Estimated by a model fitted to DFT

Calculations on ZnP$_2$ (001) (P4$_3$2$_1$2) on top of GaP (110) (F-43m) with surrogate r2SCAN+rVV10 yield a work of separation per unit area of 0.6 J m⁻².

Calculations on V$_3$Si (100) (Pm-3n) on top of AlTaO$_4$ (010) (Pbcn) with surrogate r2SCAN+rVV10 (remark: this method failed a lab check: work of separation) yield a work of separation per unit area of 2.2 J m⁻².

With surrogate r2SCAN+rVV10, we obtain for FePt (001) (P4/mmm) on top of ScAl$_3$ (111) (Pm-3m) a work of separation per unit area of 4 J m⁻².

With surrogate r2SCAN+rVV10, we obtain for Pb (111) (Fm-3m) on top of C (100) (Fd-3m) (remark: this method failed a lab check: work of separation) a work of separation per unit area of 2.5 J m⁻².

Calculations on Tc (10-11) (P6$_3$/mmc) on top of Ga$_2$AsP (100) (P-4m2) [zincblende (110)] with surrogate r2SCAN+rVV10 (remark: this method failed a lab check: work of separation) yield a work of separation per unit area of 3 J m⁻².

Calculations on Al (111) (Fm-3m) on top of KNdS$_2$ (10-14) (R-3m) with surrogate r2SCAN+rVV10 (remark: this method failed a lab check: work of separation) yield a work of separation per unit area of 0.6 J m⁻².

Calculations on TiSi$_2$ (010) (Fddd) on top of MgF$_2$ (101) (P4$_2$/mnm) with surrogate r2SCAN+rVV10 (remark: this method failed a lab check: work of separation) yield a work of separation per unit area of 0.5 J m⁻².

With surrogate r2SCAN+rVV10, we obtain for In (001) (I4/mmm) on top of GeS (100) (Pnma) (remark: this method failed a lab check: work of separation) a work of separation per unit area of 0.5 J m⁻².

With surrogate r2SCAN+rVV10, we obtain for RuGa$_2$ (010) (Fddd) on top of Na$_3$P (0001) (P6$_3$/mmc) a work of separation per unit area of 1.3 J m⁻².

Calculations on FeRh (110) (Pm-3m) on top of Lu$_2$WO$_6$ (101) (P2/c) with surrogate r2SCAN+rVV10 (remark: this method failed a lab check: work of separation) yield a work of separation per unit area of 1.7 J m⁻².

Calculations on Zr$_2$InN (10-10) (P6$_3$/mmc) on top of GaN (10-10) (P6$_3$mc) with surrogate r2SCAN+rVV10 (remark: this method failed a lab check: work of separation) yield a work of separation per unit area of 1.9 J m⁻².

Calculations on LiZnP (110) (F-43m) on top of NaLuS$_2$ (10-14) (R-3m) with surrogate r2SCAN+rVV10 yield a work of separation per unit area of 0.8 J m⁻².

Calculations on Cu (111) (Fm-3m) on top of Ag$_3$Sn (100) (Pmmn) with surrogate r2SCAN+rVV10 yield a work of separation per unit area of 2.3 J m⁻².

Calculations on R-3m Ba2NF(01-12) on P-3m1 MgBr2(0001) with surrogate r2SCAN+rVV10 yield a work of separation per unit area of 0.3 J m⁻².

With surrogate r2SCAN+rVV10, we obtain for TmTl (110) (Pm-3m) on top of B$_6$P (01-12) (R-3m) (remark: this method failed a lab check: work of separation) a work of separation per unit area of 2.7 J m⁻².

With surrogate r2SCAN+rVV10, we obtain for CuS$_2$ (100) (Pa-3) on top of CuInO$_2$ (11-20) (R-3m) (remark: this method failed a lab check: work of separation) a work of separation per unit area of 0.7 J m⁻².

With surrogate r2SCAN+rVV10, we obtain for Cs$_2$ZrCl$_6$ (110) (Fm-3m) on top of Sr$_3$SiO (010) (Pnma) a work of separation per unit area of 0.4 J m⁻².

With surrogate r2SCAN+rVV10, we obtain for PtSi (101) (Pnma) on top of IrO$_2$ (100) (P4$_2$/mnm) a work of separation per unit area of 2.6 J m⁻².

Calculations on FeNi$_3$ (110) (Pm-3m) on top of Tc (10-11) (P6$_3$/mmc) with surrogate r2SCAN+rVV10 yield a work of separation per unit area of 5.4 J m⁻².

Calculations on Nb$_3$Si$_2$ (100) (P4/mbm) on top of NbAs (103) (I4$_1$md) with surrogate r2SCAN+rVV10 yield a work of separation per unit area of 2.9 J m⁻².

With surrogate r2SCAN+rVV10, we obtain for Fd-3m Bi2Ru2O7(100) on P4/mmm TlAlF4(001) (remark: this method failed a lab check: work of separation) a work of separation per unit area of 0.9 J m⁻².

Calculations on Th (111) (Fm-3m) on top of PtGe$_2$ (010) (Pnnm) with surrogate r2SCAN+rVV10 yield a work of separation per unit area of 2.7 J m⁻².

Calculations on Ir (110) (Fm-3m) on top of Pd$_2$Ge (10-10) (P-62m) with surrogate r2SCAN+rVV10 yield a work of separation per unit area of 4.1 J m⁻².

With surrogate r2SCAN+rVV10, we obtain for VIr$_3$ (100) (Pm-3m) on top of TiW (111) (Fd-3m) [bcc (111)] a work of separation per unit area of 5.8 J m⁻².

With surrogate r2SCAN+rVV10, we obtain for Ti$_9$Se$_2$ (010) (Pbam) on top of LaNi$_2$ (110) (Fd-3m) a work of separation per unit area of 2.5 J m⁻².

With surrogate r2SCAN+rVV10, we obtain for Fm-3m Ag(100) on P-3m1 Ta2C(10-10) a work of separation per unit area of 3.2 J m⁻².

Calculations on Pd$_7$Se$_2$ (100) (P2$_1$/c) on top of SrMnO$_3$ (111) (Pm-3m) with surrogate r2SCAN+rVV10 (remark: this method failed a lab check: work of separation) yield a work of separation per unit area of 1.8 J m⁻².

Calculations on BaPd (010) (Cmcm) on top of K$_2$O (110) (Fm-3m) with surrogate r2SCAN+rVV10 (remark: this method failed a lab check: work of separation) yield a work of separation per unit area of 0.8 J m⁻².

Calculations on CoGe (001) (C2/m) on top of Pt (111) (Fm-3m) with surrogate r2SCAN+rVV10 yield a work of separation per unit area of 3.7 J m⁻².

With surrogate r2SCAN+rVV10, we obtain for Os (0001) (P6$_3$/mmc) on top of Mg$_2$PN$_3$ (100) (Cmc2$_1$) (remark: this method failed a lab check: work of separation) a work of separation per unit area of 1.8 J m⁻².

Calculations on CuTe (001) (Pmmn) on top of AgTcO$_4$ (101) (I4$_1$/a) with surrogate r2SCAN+rVV10 (remark: this method failed a lab check: work of separation) yield a work of separation per unit area of 0.5 J m⁻².

Calculations on Fe$_3$Al$_2$Si$_4$ (010) (Cmcm) on top of Te (10-10) (P3$_1$21) with surrogate r2SCAN+rVV10 (remark: this method failed a lab check: work of separation) yield a work of separation per unit area of 2.1 J m⁻².